Approximate values from a learned model for known or invented materials (not simulated directly):

We ran ML-r²SCAN on Sr4Zr3O10 [I4/mmm] and found that its net moment is 0.000 μB/atom.
We ran ML-r²SCAN on LaYMg2Ag4 [P-42m] and found that its formation energy with spin-orbit coupling is -0.26 eV/atom.
When LuSnSi [Cmcm] is calculated with ML-r²SCAN, the plasmonic quality −ε1/ε2 at 633 nm is 0.13.
We ran ML-r²SCAN on Ta3Nb3MoPt [P63/mmc] and found that its formation energy with spin-orbit coupling is -0.26 eV/atom.